Estimates, from a fitted model

For each compound: ML-estimated C_13 [GPa]; ML-estimated bulk modulus [GPa]
F2 | 2.7 4.0
ZnFBr [P4/nmm] | 22 35
Ca5Ta3O12F | 75 120
Mg0.97Mn0.03H2O2 | 9 41
Al0.42Sc0.58N | 110 200
Co2O2TmYb | 80 150
Ba2GeO4 | 50 74
Ga0.9Sc0.1N | 110 190
TmVSb4 | 41 74